Throughout this document, values are a machine-learned model's estimates of what the named functional would produce, not calculations or measurements. Some random noise has been added.

Evaluating the film-substrate work of separation (including relaxation, with the impurity remaining on the surface where it is more stable) for Tl(0001) in contact with MgB2(10-11) (aluminium diboride type) across an interface containing F at a coverage of 1.38 ML (remark: not checked against measurements) with ML-r²SCAN gives 0.4 J/m².
Property: segregation energy per dopant atom; system: the Nb_i defect at the Nb3Ge/Si(111) interface (remark: an idealized interface); ML-r²SCAN value: -3.1 eV.
At the ML-HSE level, the E_bind (energy released on pairing) for neutral pair from neutral constituents for the Mn_{i}–S_{i} pair in MgO is 5.64 eV.
In ML-r2SCAN+rVV10, the separation energy per unit area (after relaxation, impurity kept on the side that minimizes the energy) associated with the CuAu(101)/WSi2(101) (molybdenum disilicide type) stack with O at an areal density of 6.5 nm^-2 between the layers (remark: this method has passed no lab check, and failed one on pairs that react) is 1.6 J/m².
Note on a nearest-neighbor F(Sb)–Se(Sb) pair in zinc-blende gallium antimonide (F-43m, No. 216): E_bind for neutral defects (positive means attraction) with ML-HSE is about 0.5 eV.
Evaluating the binding energy (positive if they attract) (between neutral defects) for the In_Si-Nb_Si associate in zinc-blende Si₀.₅Ge₀.₅ (an ordered alloy) with ML-HSE gives 1.2 eV.
If ML-r²SCAN is used for an overlayer of Ni(111) on ZrN(110) (rock salt type) with Mg at a coverage of 0.12 ML at the buried interface (remark: not checked against measurements), the resulting interfacial work of separation (both surfaces relaxed, impurity retained by the one that binds it more strongly) is about 3.31 J/m².
If ML-HSE is used for interstitial Nb adjacent to Cr replacing Si in zinc-blende SiGe (ordered alloy), the resulting complex binding energy (neutral defects, positive = bound) is about 2.8 eV.
